Values estimated by a neural network for known or invented materials (not simulated directly).

ML-PBEsol predicts that a (111)-oriented Hf2Ti2BiI5 surface (C2/m) has a surface energy σ of 0.1 J/m².
ML-r2SCAN predicts that amorphous SiO2/HfO2 with an oxide layer of 50% Ca and 50% Dy (remark: a learned potential made the glass; this method failed a lab check; the HfO2 is largely crystalline) has a threshold-voltage change (ΔV_TH) of -0.66 V.
ML-r2SCAN gives non-crystalline W-Zn-Pb-O (cation ratio W:Zn:Pb = 73:23:4) (remark: a learned potential made the glass) a static relative permittivity ε_r of 11.
ML-r2SCAN predicts that non-crystalline (Zr0.8Ge0.2)O2 (remark: a learned potential made the glass) has a static relative permittivity ε_r of 20.
ML-r2SCAN predicts that a neutral O vacancy in CuNpO4 (P21/c) (O-rich) has a formation energy of 2.3 eV.
ML-r2SCAN+rVV10 with HSE06 band edges predicts that I-4m2 KGa3(112) on P21/c La2SiO5(100) has a valence-band offset (KGa3 minus La2SiO5) of 3.9 eV.
ML-r2SCAN on a learned potential's paths gives migration of the yttrium vacancy in Y5Co3 (P63/mcm) (path: the easiest) a migration barrier of 0.6 eV.
ML-r2SCAN+rVV10 predicts that KLa2PTe2 (P-3m1) has a valence-band hole effective mass of 0.8 m₀.
ML-r2SCAN gives non-crystalline Si-Y-Sc-O (cation ratio Si:Y:Sc = 85:8:7) (remark: a learned potential made the glass) an estimated band gap (tail states included) of 4.8 eV.
an ML model of a dielectric-dependent hybrid with spin–orbit coupling gives a CaZr0.25Sn0.75O3/LaGaO3 heterostructure on BiScO3(001) (remark: this method failed a lab check) a valence-band offset (CaZr0.25Sn0.75O3 minus LaGaO3) of -0.6 eV.
ML-r2SCAN with HSE06's shift predicts that non-crystalline Se-Te-Ge (34 at.% Te and 15 at.% Ge, balance Se) (remark: a learned potential made the glass; this method failed a lab check) has an estimated Tauc-plot optical bandgap of 1.0 eV.
ML-HSEsol predicts that Cu2Hg2GeO4 (I222) has an estimated band gap E_g of 1.4 eV.
ML-r2SCAN predicts that a (20-21)-oriented BaCa2P2 surface (P-3m1) has a surface energy σ of 0.6 J/m².
ML-r2SCAN gives a (20-21)-oriented Au3Bi surface (P63/mmc) a surface energy σ of 0.6 J/m².
ML-r2SCAN gives ScIn7Al24P32 (P-43m) a valence-band hole effective mass of 0.9 m₀.
ML-r2SCAN predicts that a dilute Rh impurity in alpha-Cr has an enthalpy of solution from the pure element of 0.2 eV.